Machine-learning estimates, not calculations

fcc copper (100)/hexagonal cobalt (10-10) junction
functional: estimated r2SCAN+rVV10
interface separation energy: 3.69 J m-2

hexagonal titanium (0001)/cubic zinc sulfide (110) junction
functional: estimated r2SCAN+rVV10
remark: this method failed a lab check: work of separation
interface separation energy: 2.66 J m-2

cubic BaMoO₃ (100)/cubic titanium nickel tin (100) junction
functional: estimated r2SCAN+rVV10
remark: this method failed a lab check: work of separation
interface separation energy: 2.49 J m-2

tetragonal Nb₃Si (100)/rhombohedral molybdenum diboride (10-11) junction
functional: estimated r2SCAN+rVV10
interface separation energy: 4.53 J m-2

monoclinic tantalum diantimonide (001)/orthorhombic nickel monosilicide (111) junction
functional: estimated r2SCAN+rVV10
interface separation energy: 3.16 J m-2

I4/mcm Zr2Si(001) on Fm-3m PbS(100)
functional: estimated r2SCAN+rVV10
remark: this method failed a lab check: work of separation
interface separation energy: 2.88 J m-2

marcasite-type osmium diantimonide (010)/α-BiNbO₄ (010) junction
functional: estimated r2SCAN+rVV10
interface separation energy: 0.71 J m-2

Fm-3m Ir(100) on C2/c SrGa4O7(100)
functional: estimated r2SCAN+rVV10
remark: this method failed a lab check: work of separation
interface separation energy: 2.39 J m-2

fcc aluminum (100)/tantalum nitride (10-10) (P-6m2) junction
functional: estimated r2SCAN+rVV10
interface separation energy: 2.77 J m-2

α-V₂C (110)/cubic LaZn (100) junction
functional: estimated r2SCAN+rVV10
interface separation energy: 3.47 J m-2

Fm-3m Pt(100) on R-3c LaCuO3(01-12)
functional: estimated r2SCAN+rVV10
interface separation energy: 3.1 J m-2

trigonal tin diselenide (0001)/trigonal AgScSe₂ (10-10) junction
functional: estimated r2SCAN+rVV10
interface separation energy: 0.25 J m-2

P4/mmm K2PdCl4(001) on Fm-3m NaH(100)
functional: estimated r2SCAN+rVV10
interface separation energy: 0.23 J m-2

hexagonal Ti₂AlC (0001)/cubic ytterbium (110) junction
functional: estimated r2SCAN+rVV10
interface separation energy: 2 J m-2

tetragonal Mn₂Au (001)/cubic holmium monotelluride (100) junction
functional: estimated r2SCAN+rVV10
interface separation energy: 1.76 J m-2

tetragonal tin(IV) fluoride (001)/tetragonal lanthanum oxychloride (001) junction
functional: estimated r2SCAN+rVV10
interface separation energy: 0.53 J m-2

Fm-3m ScB12(110) on I-42m Zr3GeO8(001)
functional: estimated r2SCAN+rVV10
remark: this method failed a lab check: work of separation
interface separation energy: 2.58 J m-2

Im-3m W(111) on Fm-3m PaN(111)
functional: estimated r2SCAN+rVV10
interface separation energy: 4.28 J m-2

hexagonal beryllium (0001)/fcc copper (110) junction
functional: estimated r2SCAN+rVV10
interface separation energy: 3.24 J m-2

trigonal hafnium diselenide (0001)/rhombohedral RbTbS₂ (10-14) junction
functional: estimated r2SCAN+rVV10
interface separation energy: 0.25 J m-2

orthorhombic AuSn₄ (010)/rock-salt lithium iodide (100) junction
functional: estimated r2SCAN+rVV10
remark: this method failed a lab check: work of separation
interface separation energy: 0.27 J m-2

Fe(110) on TaN-ended TaN(11−21) (ε-TaN structure)
functional: estimated r2SCAN+rVV10
remark: this method has passed no lab check, and failed one on pairs that react
work of interfacial separation per unit area: 3.46 J m-2

cubic MgAu (110)/C15 ZrW₂ (111) junction
functional: estimated r2SCAN+rVV10
interface separation energy: 3.32 J m-2

monoclinic Pt₆Si₅ (001)/tetragonal yttrium phosphate (100) junction
functional: estimated r2SCAN+rVV10
remark: this method failed a lab check: work of separation
interface separation energy: 0.99 J m-2